Machine-learning estimates for possibly hypothetical materials (not calculations):

ML-r2SCAN gives ThRh5As2 (Immm) a bulk modulus of 192 GPa.